ML-r2SCAN meta-GGA gives Ba5SrTePd3O8 (space group C2) an electronic permittivity of 5.56.

ML-r2SCAN+rVV10 with HSE06 band edges gives Vac_{S} in Cu3TaS4 (space group P-43m) (remark: further charges may be stable) a transition level above valence band (+1/0) of 0.90 eV.

ML-HSE06 hybrid DFT gives amorphous As60Ta40 oxynitride with 18% N (remark: a learned potential made the glass) an estimated gap with tail states of 3.43 eV.

ML-r2SCAN meta-GGA gives crystalline WNb on amorphous HfO2 with 4.5 O/nm² between them (remark: a learned potential made the glass; this method failed a lab check) an effective work function of 4.07 eV.

ML-RPBE gives the Pb2Sc2O7(110) surface (space group Fd-3m) an adsorption energy of H by RPBE of -1.87 eV.

ML-r2SCAN+rVV10 gives the Ce(001)/Zr-terminated orthorhombic perovskite-type CaZrO3(010) interface (remark: this method failed a lab check) a work of separation of 1.85 J/m².

ML-r2SCAN meta-GGA predicts that Vac_{Cu}⁰ in CuMg2N2 (space group P-3m1) (at the Cu-rich extreme) has a formation energy of 0.99 eV.

ML-r2SCAN meta-GGA predicts that Na2ZnGe (space group Cmcm) has an estimated band gap of 0.00 eV.

ML-r2SCAN+rVV10 gives the Al(100) (Fm-3m)/HfGe2(010) (Cmcm) interface (remark: this method failed a lab check) a work of separation of 2.47 J/m².

ML-r2SCAN meta-GGA gives Fe2As in contact with Ge(110) an interface energy of 1.65 J/m².

ML-r2SCAN+rVV10 predicts that melt-quenched amorphous AlHfON (20.3 at.% Al, 18.7 at.% Hf, 46.9 at.% O and 14 at.% N) (remark: a learned potential made the glass) has a formation energy of -2.98 eV/atom.

ML-r2SCAN meta-GGA gives the Gd2W4O15(001) surface (space group P2_1/c) (from the bulk band edges) an ionization energy of 9.06 eV.